Neural-network predictions for possibly hypothetical materials:

ML-r²SCAN run on amorphous P72Co28 oxynitride with 60% N (remark: a learned potential made the glass) finished: static dielectric constant = 9.0
ML-r²SCAN run on amorphous Ga14Ge37Te32Se17 (at.%) (remark: a learned potential made the glass) finished: static dielectric constant = 22.6
ML-r²SCAN run on amorphous (HfO2)0.54(Al2O3)0.241(La2O3)0.182(Nb2O5)0.036 (remark: a learned potential made the glass) finished: static dielectric constant = 17.7
ML-r²SCAN run on amorphous La0.84Zr0.16O1.291N0.193 (remark: a learned potential made the glass) finished: static dielectric constant = 27.1
ML-r²SCAN run on amorphous B0.52Si0.26Al0.22O1.268N0.241 (remark: a learned potential made the glass) finished: static dielectric constant = 4.71
ML-r²SCAN run on amorphous (SnO2)0.675(Ga2O3)0.227(HfO2)0.098 (remark: a learned potential made the glass) finished: static dielectric constant = 14.0
ML-r²SCAN run on amorphous (SiO2)0.911(B2O3)0.047(TiO2)0.042 (remark: a learned potential made the glass) finished: static dielectric constant = 3.84
ML-r²SCAN run on amorphous Hf0.52Sr0.39Y0.09O0.626N0.626 (remark: a learned potential made the glass) finished: static dielectric constant = 17.3